Estimates, from a fitted model

# ML-estimated temperature of fusion [kelvin]; ML-estimated thermal conductivity λ [W/(m K)]; ML-estimated Youngs modulus [GPa]
SOF$_2$ (Pca2$_1$, #29): 159 1.4 9
TlSnBr$_3$: 523 0.33 20
Hf0.3Zr0.7C0.94: 3687 32 410
Ag$_2$As: 945 15 64
Pd5Pt: 1750 59 150
EuCd$_2$P$_4$Te$_3$: 1123 1.3 52
K$_2$Na$_9$SnAs$_3$P$_2$: 983 1.0 34
LiAlS$_2$: 1498 10 60